Estimates, from a fitted model

For each compound: ML-estimated energy gap [electronvolts]; ML-estimated formation enthalpy [eV/atom]
Bi2Mo0.96W0.04O6 2.53 -1.68
Al0.02In0.98Sb 0.24 -0.15
Bi2Mo0.84W0.16O6 2.59 -1.68
Mn0.06TePb0.94 0.37 -0.36
KTaP2O8 4.70 -2.72
Tm2WO6 3.84 -3.28
NaZn4P3 1.44 -0.39
Pb0.96Bi0.04S 0.41 -0.49
In0.05Ga0.95Sb 0.66 -0.21
BaAl2SiBr2Cl3 2.86 -1.60
HfS0.9Se1.1 1.49 -1.62
Ga1.51Sb0.49Se0.3 0.64 -0.23
Zn2GaAgS4 2.81 -0.83
Ba3HgSb2S9 2.16 -1.16
Mg3WN4 3.49 -1.00
Rb2KTbCl6 6.41 -2.44